Estimates, from a fitted model

Columns: ML-estimated band-gap energy [electron volts]; ML-estimated heat of formation [eV/atom]; ML-estimated ion-clamped dielectric constant; ML-estimated melting temperature T_m [kelvins]; ML-estimated volume per atom [Å³]
Ti$_{0.8}$P$_{0.2}$O$_{2}$, 3.2 -3.12 4.6 1700 11.60
CsAlS$_{2}$, 4.7 -1.60 3.6 1300 29.9
RuN$_{4}$, 1.8 0.58 11 780 9.94
GeRuS, 1.0 -0.47 18 1400 15.87
Al$_{0.75}$Ga$_{0.25}$P, 2.4 -0.72 7.7 2000 20.4
Ca$_{2}$As$_{2}$O$_{7}$, 5.1 -2.37 3.0 1500 13.39
Eu$_{3}$Bi$_{2}$(SCl$_{4}$)$_{2}$, 2.2 -1.94 4.3 960 27.0
Y$_{2}$SiCl$_{2}$, 0.68 -1.85 9 1400 26.0
Ba$_{0.4}$K$_{0.6}$SbO$_{3}$, 3.2 -2.09 3.7 1600 14.22
Zn$_{3}$Bi$_{2}$(SCl$_{4}$)$_{2}$, 3.1 -1.09 4.4 720 24.8
Tl$_{2}$VAgSe$_{4}$, 1.1 -0.45 9 870 26.8
PbTe0.6O0.07Se0.28S0.05, 0.36 -0.43 25 1100 30.6
TaHg$_{3}$(TeCl$_{3}$)$_{2}$, 2.5 -0.88 5.1 670 28.6
NaSbIrO$_{5}$ [P2$_{1}$/c], 0.9 -1.45 5.9 1400 11.90
CsH$_{2}$(VO$_{3}$)$_{3}$, 2.7 -2.12 3.6 740 14.27
RbTb$_{9}$Cd$_{4}$Se$_{18}$, 1.9 -1.73 6.1 1600 28.3
LiGaCl$_{4}$, 6.0 -1.65 2.6 490 25.2
KSb$_{3}$As$_{2}$S$_{10}$, 1.9 -0.37 7.3 740 25.3
Gd$_{2.2}$Lu$_{0.8}$Si$_{2}$S$_{8}$Br [C2/c], 3.1 -1.69 5.8 1500 22.5
Yb$_{4}$Se$_{3}$O$_{4}$, 1.6 -2.78 6.7 1800 17.14
ZrSr$_{3}$O$_{2}$Br$_{6}$, 4.0 -2.65 3.4 1200 26.5
CdSc$_{2}$O$_{4}$, 4.6 -3.20 3.9 2300 12.75
ScAsS4, 2.2 -0.89 5.8 1000 23.0
Hg$_{3}$Bi$_{2}$(OBr$_{4}$)$_{2}$, 2.8 -0.78 5.1 620 27.9
Ga$_{6}$Y$_{2}$Ge$_{3}$Hg$_{3}$S$_{21}$, 2.8 -0.90 5.8 1200 22.7
SrCu$_{2}$SiS$_{4}$, 3.1 -1.09 5.7 1300 20.0
NaPr$_{0.94}$La$_{0.06}$P$_{2}$S$_{6}$ [P2$_{1}$/c], 2.8 -1.15 5.3 1100 22.4
Cd5Ga2Se8, 1.9 -0.71 6.3 1300 26.6
Cs$_{3}$Sm(PS$_{4}$)$_{2}$, 3.2 -1.32 4.1 1100 29.9
Ga$_{0.53}$Y$_{0.47}$VO$_{4}$ [I4$_{1}$/amd], 3.2 -2.72 4.2 1700 12.36
Al$_{2}$SnBr$_{6}$O, 4.0 -1.47 3.4 530 30.9
Na$_{3}$Co$_{3}$SeO$_{8}$, 2.3 -1.52 3.3 1200 12.19